Predictions of a model fitted to DFT (not calculations)

| crystal | symmetry | system | method | ionization potential [eV] |
|---|---|---|---|---|
| KAuH3(102) slab | I4/mmm | from the bulk band edges | ML-r2SCAN meta-GGA | 4.67 |
| ScGa9Cu8As6S10(010) slab | Pbca | from the bulk band edges | ML-r2SCAN meta-GGA | 4.83 |